A fitted model's guesses for known or invented materials (not simulated directly):

ML-r2SCAN+U shifted to the HSE06 gap run on Ag4SrU3O12 (Cmm2) finished: n at 589 nm = 2.31
ML-r2SCAN shifted to the HSE06 gap run on MnCuPdF6 (#102) finished: n at 589 nm = 1.45
ML-r2SCAN shifted to the HSE06 gap run on NaGd(SeO4)2 (#11) finished: n at 589 nm = 1.73
ML-r2SCAN shifted to the HSE06 gap run on Ba2SrMgAg4P4 (#1) finished: n at 589 nm = 3.84